Estimated by a model fitted to DFT

Crystal & Method & Remark & Result \\
\hline
As (0001) covered by MoP$_2$ (021) & estimated r2SCAN+rVV10 & - & work per unit area to separate the interface into two free surfaces 1.17 J m-2 \\
KMgF$_3$ (100) covered by Ti$_9$Se$_2$ (010) & estimated r2SCAN+rVV10 & this method failed a lab check: work of separation & work per unit area to separate the interface into two free surfaces 0.51 J m-2 \\
YPt$_2$ (111) covered by Er (0001) & estimated r2SCAN+rVV10 & - & work per unit area to separate the interface into two free surfaces 3.86 J m-2 \\
cubic CdS (110) covered by TaNi$_2$ (001) & estimated r2SCAN+rVV10 & this method failed a lab check: work of separation & work per unit area to separate the interface into two free surfaces 2.16 J m-2 \\
P42/mnm TaO2(110) on C2/m Pt3Si(11-1) & estimated r2SCAN+rVV10 & - & work per unit area to separate the interface into two free surfaces 1.66 J m-2 \\
Pt (111) covered by Ta$_3$Al$_2$C (100) & estimated r2SCAN+rVV10 & - & work per unit area to separate the interface into two free surfaces 5.28 J m-2 \\
Zn$_2$PN$_3$ (100) covered by ZrS$_3$ (001) & estimated r2SCAN+rVV10 & - & work per unit area to separate the interface into two free surfaces 0.46 J m-2 \\
Ba$_2$ZnAs$_2$ (110) covered by CuS (0001) & estimated r2SCAN+rVV10 & this method failed a lab check: work of separation & work per unit area to separate the interface into two free surfaces 1.12 J m-2 \\
rhombohedral trifluoride-type AlF$_3$ (01−12) covered by Li (110) & estimated r2SCAN+rVV10 & this method failed a lab check: a work of adhesion's change between two substrates & reversible work per unit area to separate the interface into two free surfaces 1.16 J m-2 \\
Fm-3m Rh(100) on Pnma Na2S5(001) & estimated r2SCAN+rVV10 & this method failed a lab check: work of separation & work per unit area to separate the interface into two free surfaces 2.83 J m-2 \\
ZrRh$_3$ (111) covered by Cu (111) & estimated r2SCAN+rVV10 & - & work per unit area to separate the interface into two free surfaces 3.76 J m-2 \\
Pnma Ru2Si(100) on Cmcm NiB(111) & estimated r2SCAN+rVV10 & - & work per unit area to separate the interface into two free surfaces 4.29 J m-2 \\
Pd$_3$Te$_2$ (010) covered by W$_2$B (001) & estimated r2SCAN+rVV10 & - & work per unit area to separate the interface into two free surfaces 3.86 J m-2 \\
TaN (10-11) (P-62m) covered by YB$_{12}$ (100) & estimated r2SCAN+rVV10 & - & work per unit area to separate the interface into two free surfaces 3.31 J m-2 \\
I-4 Zr3Te(100) on Fm-3m Ir2P(110) & estimated r2SCAN+rVV10 & - & work per unit area to separate the interface into two free surfaces 4.18 J m-2 \\
anti-CdI2-type Nb$_2$C (01−11) covered by Ag (111) & estimated r2SCAN+rVV10 & this method has passed no lab check, and failed one on pairs that react & reversible work per unit area to separate the interface into two free surfaces 2.42 J m-2 \\